* CaSn3Ir4Rh2O2 (Cm, #8): ML-DFT-r2SCAN predicted bandgap energy 0.00 eV
* MnCoGa2 (P4/mmm, #123): ML-DFT-r2SCAN predicted bandgap energy 0.00 eV
* Eu3Pd4As4 (Pmmm, #47): ML-DFT-PBEsol predicted bandgap energy 0.00 eV
* Li7O2(NO4) (Ibam, #72): ML-DFT-r2SCAN predicted bandgap energy 2.53 eV